Estimates, from a fitted model

Columns: ML-estimated elastic modulus [GPa]; ML-estimated incompressibility [GPa]; ML-estimated thermal conductivity [W/mK]; ML-estimated formation enthalpy [eV/atom]; ML-estimated melting point [K]
LaEuO3 | 150, 127, 3.48, -3.62, 2500
Cr0.85Fe0.15 | 280, 181, 12.0, 0.08, 1700
VCu | 160, 154, 34.8, 0.05, 1400
EuSO4 (I41/a, No. 88) | 100, 80, 4.35, -2.53, 1200
Al5MgPd4 | 160, 134, 57, -0.79, 1600
MnPbN2 | 120, 103, 9.2, 0.06, 1200
NdRe1.13Ge0.8712Sn0.0088 | 130, 125, 4.01, -0.51, 1900
Zr2SnGe | 160, 117, 15.7, -0.82, 2000